film of Cd(0001) on ZnGa2O4(001)
functional: ML-r2SCAN+rVV10
remark: this method failed a lab check
work of separation (WoS): 0.76 J/m^2